Estimates for ideal, clean interfaces

With ML-r2SCAN+rVV10, we obtain for P-3m1 CaCd2Sb2(01-11) on a P6_3/mmc BN(0001) substrate a W_sep of 0.17 J m-2.

With ML-r2SCAN+rVV10, we obtain for Fm-3m Ni(111) on I4/mmm Gd2BiO2(001) a W_sep of 3.04 J m-2.

Calculations on Pm-3m SrMg(100) on a P4mm BaTiO3(100) substrate with ML-r2SCAN+rVV10 (remark: this method failed a lab check: work of separation) yield a W_sep of 2.77 J m-2.

With ML-r2SCAN+rVV10, we obtain for Fd-3m YNi2(111) on a P6/mmm LaGa2(0001) substrate a W_sep of 2.91 J m-2.

With ML-r2SCAN+rVV10, we obtain for Im-3m Na(110) on a Fd-3m MgCu2(100) substrate a W_sep of 1.32 J m-2.

With ML-r2SCAN+rVV10, we obtain for P-3m1 PtSe2(0001) on a P6_3/mmc BaAgSb(0001) substrate (remark: this method failed a lab check: work of separation) a W_sep of 0.62 J m-2.

Calculations on P4_2/nmc ZrO2(101) on an I4_1/amd CaCrO4(100) substrate with ML-r2SCAN+rVV10 yield a W_sep of 1.04 J m-2.

Calculations on R-3m KErS2(10-14) on R-3 MgPdF6(01-12) with ML-r2SCAN+rVV10 yield a W_sep of 0.91 J m-2.

With ML-r2SCAN+rVV10, we obtain for Fm-3m YH2(111) on a C2/m NbAs2(20-1) substrate a W_sep of 2.12 J m-2.

With ML-r2SCAN+rVV10, we obtain for Pm-3m HoTl(100) on a Fm-3m Au(100) substrate a W_sep of 3.38 J m-2.

Calculations on Im-3m K(100) on a Fm-3m Ag(111) substrate with ML-r2SCAN+rVV10 yield a W_sep of 0.88 J m-2.

With ML-r2SCAN+rVV10, we obtain for Fd-3m Si(100) on an I4/mmm Ba4Sb2O(001) substrate a W_sep of 1.14 J m-2.

With ML-r2SCAN+rVV10, we obtain for P-3m1 Ge2Sb2Te5(0001) on a Cmcm KCuO2(010) substrate a W_sep of 0.15 J m-2.

With ML-r2SCAN+rVV10, we obtain for Pm-3m HoRh(100) on a R-3m PdCoO2(0001) substrate a W_sep of 5.51 J m-2.

Calculations on Cmcm ScSi(111) on a P4_2/mnm TiO2(110) substrate with ML-r2SCAN+rVV10 (remark: this method failed a lab check: work of separation) yield a W_sep of 1.73 J m-2.

Calculations on the Bi(0001)–CaMoO4(001) interface with ML-r2SCAN+rVV10 (remark: this method failed a lab check: a work of adhesion's change between two substrates) yield a W_sep of 0.27 J m-2.

With ML-r2SCAN+rVV10, we obtain for I-42d AgInSe2(110) on an I-42m Cu2CdSiTe4(110) substrate a W_sep of 0.67 J m-2.

Calculations on Pnnm FeAs2(001) on an Immm K2PtS2(011) substrate with ML-r2SCAN+rVV10 yield a W_sep of 0.69 J m-2.

Calculations on R-3c Ni3C(10-14) on I4/mmm TaNi2(001) with ML-r2SCAN+rVV10 yield a W_sep of 4.4 J m-2.

With ML-r2SCAN+rVV10, we obtain for Fd-3m PrMg2(100) on a Fm-3m YSe(100) substrate a W_sep of 1.12 J m-2.

With ML-r2SCAN+rVV10, we obtain for Pnnm RuP2(010) on a R-3c Fe2O3(0001) substrate a W_sep of 1.33 J m-2.

With ML-r2SCAN+rVV10, we obtain for Fe(110) on BaWO4(001) (scheelite structure) (remark: this method failed a lab check: a work of adhesion's change between two substrates) a W_sep of 1.07 J m-2.

Calculations on Fm-3m YSe(100) on a P6_3/mmc RhTe(10-10) substrate with ML-r2SCAN+rVV10 yield a W_sep of 1.39 J m-2.

With ML-r2SCAN+rVV10, we obtain for R-3m Al4C3(0001) on a Cmcm BaPdS2(010) substrate a W_sep of 0.82 J m-2.